Formula & Space group & Method & Predicted band gap [eV] \\
\hline
Ba$_{4}$PdPt & C2/c, no. 15 & ML-r²SCAN+rVV10 & 0.00 \\